ML-r²SCAN predicts that amorphous Si0.64Mg0.3Ta0.06Ox (remark: a learned potential made the glass) has an energy of formation of -2.91 eV/atom.

ML-r²SCAN+D3 gives amorphous Si–As–Te (13 at.% Si, 43 at.% As and 44 at.% Te) (remark: a learned potential made the glass) an energy of formation of 0.08 eV/atom.

ML-r²SCAN+D3 gives amorphous Si–As–S (14 at.% Si, 30 at.% As and 56 at.% S) (remark: a learned potential made the glass) an energy of formation of -0.29 eV/atom.

ML-r²SCAN gives amorphous Ti54Si23Y23 oxide (remark: a learned potential made the glass) an energy of formation of -3.14 eV/atom.

ML-r²SCAN gives amorphous Mg-Si-Y-O-N (cation ratio Mg:Si:Y = 42:36:22, N/(N+O) = 0.2) (remark: a learned potential made the glass) an energy of formation of -2.73 eV/atom.

ML-r²SCAN gives amorphous Si-Ti-O-N (cation ratio Si:Ti = 80:20, N/(N+O) = 0.2) (remark: a learned potential made the glass) an energy of formation of -2.50 eV/atom.

ML-r²SCAN gives amorphous Si0.5Sc0.5Ox (remark: a learned potential made the glass) an energy of formation of -3.27 eV/atom.

ML-r²SCAN+D3 gives amorphous As24Ge5Se58S13 (remark: a learned potential made the glass) an energy of formation of -0.03 eV/atom.

ML-r²SCAN predicts that amorphous La47Si34Y13Ta6 oxynitride with 20% N (remark: a learned potential made the glass) has an energy of formation of -3.03 eV/atom.

ML-r²SCAN+D3 predicts that amorphous Ge57Ga8As4S31 (remark: a learned potential made the glass) has an energy of formation of -0.15 eV/atom.

ML-r²SCAN predicts that amorphous Al-Sc-O-N (cation ratio Al:Sc = 91:9, N/(N+O) = 0.23) (remark: a learned potential made the glass) has an energy of formation of -2.67 eV/atom.

ML-r²SCAN gives amorphous Si0.5Y0.31Al0.19Ox (remark: a learned potential made the glass) an energy of formation of -3.24 eV/atom.

ML-r²SCAN+D3 gives amorphous Ga–Ge–Sb–Te (10 at.% Ga, 5 at.% Ge, 6 at.% Sb and 79 at.% Te) (remark: a learned potential made the glass) an energy of formation of -0.01 eV/atom.

ML-r²SCAN gives amorphous Si0.45Al0.44La0.11Ox (remark: a learned potential made the glass) an energy of formation of -3.10 eV/atom.

ML-r²SCAN gives amorphous Mn58Si42 oxide (remark: a learned potential made the glass) an energy of formation of -2.26 eV/atom.

ML-r²SCAN predicts that amorphous Mg40Si35Al25 oxide (remark: a learned potential made the glass) has an energy of formation of -2.98 eV/atom.

ML-r²SCAN predicts that amorphous Al0.54Y0.23Ge0.16Ta0.07Ox (remark: a learned potential made the glass) has an energy of formation of -3.09 eV/atom.

ML-r²SCAN+D3 gives amorphous Si19Sb11S70 (remark: a learned potential made the glass) an energy of formation of -0.41 eV/atom.

ML-r²SCAN+D3 predicts that amorphous As–Te–Se (34 at.% As, 46 at.% Te and 20 at.% Se) (remark: a learned potential made the glass) has an energy of formation of 0.08 eV/atom.

ML-r²SCAN gives amorphous Si-P-O-N (cation ratio Si:P = 79:21, N/(N+O) = 0.26) (remark: a learned potential made the glass) an energy of formation of -2.29 eV/atom.

ML-r²SCAN+D3 gives amorphous Si–Te–Se (36 at.% Si, 42 at.% Te and 22 at.% Se) (remark: a learned potential made the glass) an energy of formation of -0.12 eV/atom.

ML-r²SCAN+D3 gives amorphous Si28Ge6S66 (remark: a learned potential made the glass) an energy of formation of -0.55 eV/atom.

ML-r²SCAN+D3 predicts that amorphous Ga–Ge–Te–Se (11 at.% Ga, 44 at.% Ge, 23 at.% Te and 22 at.% Se) (remark: a learned potential made the glass) has an energy of formation of -0.09 eV/atom.

ML-r²SCAN+D3 predicts that amorphous Al–Te (11 at.% Al and 89 at.% Te) (remark: a learned potential made the glass) has an energy of formation of 0.00 eV/atom.